Ca3Mg2Ti10O25 (#85)
functional: ML-r2SCAN
binding energy of the electron polaron: 294 meV

SrMg(PO4)F (C2/c)
functional: ML-r2SCAN
binding energy of the electron polaron: 179 meV

LiScS2 (#166)
functional: ML-r2SCAN
binding energy of the electron polaron: 80 meV

LaSmO3 (#62)
functional: ML-r2SCAN
binding energy of the electron polaron: 288 meV

Mg2P2Te6 (#148)
functional: ML-r2SCAN+rVV10 and r2SCAN
binding energy of the electron polaron: 11 meV

Lu(OH)2Cl (C2/m)
functional: ML-r2SCAN+rVV10 and r2SCAN
binding energy of the electron polaron: 160 meV

La6Al2SiS14 (#143)
functional: ML-r2SCAN
binding energy of the electron polaron: 69 meV

ZnSiCO5 (#12)
functional: ML-r2SCAN
binding energy of the electron polaron: 179 meV

zirconyl sulfate (#185)
functional: ML-r2SCAN
binding energy of the electron polaron: 362 meV

MgAl4O7 (#15)
functional: ML-r2SCAN
binding energy of the electron polaron: 174 meV

Sr5P3H (P63/mcm)
functional: ML-r2SCAN+rVV10 and r2SCAN
binding energy of the electron polaron: 67 meV

K3SiF7 (#173)
functional: ML-r2SCAN
binding energy of the electron polaron: 215 meV

BaCdS2 (#122)
functional: ML-r2SCAN+rVV10 and r2SCAN
binding energy of the electron polaron: 41 meV

Sc2OS2 (Immm)
functional: ML-r2SCAN+rVV10 and r2SCAN
binding energy of the electron polaron: 76 meV

BaAg2SnS4 (I222)
functional: ML-r2SCAN
binding energy of the electron polaron: 26 meV

scandium bromide (#148)
functional: ML-r2SCAN+rVV10 and r2SCAN
binding energy of the electron polaron: 166 meV

Rb3TaH8 (#15)
functional: ML-r2SCAN
binding energy of the electron polaron: 177 meV

Mg2PbO4 (Pbam)
functional: ML-r2SCAN
binding energy of the electron polaron: 99 meV

Sr2Ca2SbAsO (#107)
functional: ML-r2SCAN+rVV10 and r2SCAN
binding energy of the electron polaron: 29 meV

Bi2WO4(SeO3)2 (C2/c)
functional: ML-r2SCAN+rVV10 and r2SCAN
binding energy of the electron polaron: 195 meV

gallium tribromide (#12)
functional: ML-r2SCAN+rVV10 and r2SCAN
binding energy of the electron polaron: 44 meV

Zn4TeSe2O (#9)
functional: ML-r2SCAN
binding energy of the electron polaron: 15 meV

Ba3Sr4La4AgSb4O24 (#12)
functional: ML-r2SCAN
binding energy of the electron polaron: 170 meV

Lu3TlO6 (#148)
functional: ML-r2SCAN
binding energy of the electron polaron: 112 meV

C8H15NO6 (#4)
functional: ML-r2SCAN
binding energy of the electron polaron: 273 meV

Zr3MoN6 (#2)
functional: ML-r2SCAN
binding energy of the electron polaron: 94 meV

NaScS2 (#166)
functional: ML-r2SCAN
binding energy of the electron polaron: 81 meV

Tl2PtS2O4 (#1)
functional: ML-r2SCAN+rVV10 and r2SCAN
binding energy of the electron polaron: 81 meV

Sr2Ca2SbPO (#107)
functional: ML-r2SCAN+rVV10 and r2SCAN
binding energy of the electron polaron: 32 meV

lithium stannate (#15)
functional: ML-r2SCAN
binding energy of the electron polaron: 156 meV

Ca4Al8Ga2TeO18 (Fmmm)
functional: ML-r2SCAN
binding energy of the electron polaron: 141 meV